Predictions of a model fitted to DFT for possibly hypothetical materials.

crystal & space group & method & smallest principal value of unscreened ħω_p [eV] \\
\hline
Mg2InIrRu6 & Cmmm & ML-r2SCAN & 2.49 \\
Sr2Cu4AlSi & P-3m1 & ML-r2SCAN & 2.01 \\
UAsSe & P4/nmm & ML-r2SCAN+rVV10 & 0.66 \\
Y6Ni5In & Immm & ML-r2SCAN & 4.15 \\
Ca5RhPd2 & Pbam & ML-r2SCAN & 2.43 \\
Ba2TiIrPtC & P2/m & ML-r2SCAN & 1.42 \\
Y3HfMg6GePt11 & R3m & ML-r2SCAN & 3.25 \\
La3Ir2Ag9 & Immm & ML-r2SCAN & 2.51 \\